## triclinic Mg₂In₄Te₃S₅ in P1
ML-r2SCAN+rVV10 results
predicted E_gap: 1.83 eV

## Ca2GaAl3 in R-3m
ML-r2SCAN results
shear modulus of elasticity: 46.1 GPa

## orthorhombic FrNa₂BS₃ in Pmmn
ML-HSE06 results
predicted E_gap: 3.53 eV

## Zn in P4132, dilute Ba solute
ML-r2SCAN results
ΔH_sol (elemental solute reference): 2.28 eV

## hexagonal platinum (Pt) in P6₃/mmc, (0001)-oriented surface
ML-RPBE results
adsorption energy of CO calculated with the RPBE functional: -1.48 eV

## non-crystalline TiInSiSe (atomic ratio Ti:In:Si:Se = 27:13:12:48)
ML-r2SCAN+rVV10 results
remark: a learned potential made the glass
Young modulus: 43.1 GPa

## C2Sr2O7 in P21
ML-r2SCAN results
bulk modulus: 56 GPa

## monoclinic ScLaNiSi₂ in C2/m
ML-r2SCAN results
ωp: 2.28 eV

## monoclinic Li₅YS₄ in C2/m, native S interstitial, in the growth that favours it most
ML-r2SCAN with HSE06 band edges results
remark: further charges may be stable
E_form (EF at midgap): 1.44 eV

## Y2BaS4 in Fd-3m, (110) surface, from the bulk band edges
ML-r2SCAN+rVV10 results
ionization energy: 5.42 eV

## Fm-3m CrN(100) on Pm-3m BaSnO3(100)
ML-r2SCAN+rVV10 with HSE06 band edges results
valence-band edge of CrN above that of BaSnO₃: 2.35 eV

## CaBe2Ge2-type NdNi₂As₂
ML-r2SCAN results
ωp: 3.84 eV

## orthorhombic PoInS in Pnma, (101)-oriented surface, from the bulk band edges
ML-r2SCAN+rVV10 results
ionization energy: 5.32 eV

## non-crystalline HfGeAs (atomic ratio Hf:Ge:As = 23:53:24)
ML-r2SCAN+rVV10 results
remark: a learned potential made the glass
formation energy: -0.25 eV/atom

## tetragonal BaCrSe₄ in I4₁/a, (001)-oriented surface
ML-r2SCAN+U results
ionization energy: 5.48 eV

## Pt(111)/ZrC(110) (rock salt type) stack
ML-r2SCAN+rVV10 results
remark: this method failed a lab check
work of separation (WoS): 4.75 J/m²

## non-crystalline Al₁₇Sn₁₃Ge₆.₁O₆₃.₈
ML-r2SCAN+rVV10 results
remark: a learned potential made the glass
dens.: 4.90 g/cm^3

## monoclinic SrMgP₃O₂N₅ in P2₁/c, Ni replacing Sr
ML-r2SCAN with HSE06 band edges results
remark: further charges may be stable
acceptor ionization energy (0/1−): 3.23 eV

## PbZr0.25Sn0.75O3/PbHfO3 on LaScO3(001)
an ML model of a dielectric-dependent hybrid with spin–orbit coupling results
remark: this method failed a lab check
valence-band edge of PbZr₀.₂₅Sn₀.₇₅O₃ above that of PbHfO₃: -0.25 eV

## trigonal Li₈LuLaTi₄Te₁₃ in P3m1
ML-r2SCAN results
predicted E_gap: 0.11 eV

## non-crystalline InGeSeS (atomic ratio In:Ge:Se:S = 15:23:46:16)
ML-r2SCAN+rVV10 results
remark: a learned potential made the glass
dens.: 4.52 g/cm^3

## monolayer ZrS2 on Sb(01-12)
ML-r2SCAN+rVV10 results
work of separation without relaxation: 0.37 J/m²

## rhombohedral GaRhF₆ in R-3
ML-r2SCAN results
shear modulus of elasticity: 45.4 GPa

## tetragonal LiCa₂C₃H in P4/mbm, H monovacancy
ML-HSE06 results
remark: further charges may be stable
(1+/0) thermodynamic transition level above the valence band edge: 0.57 eV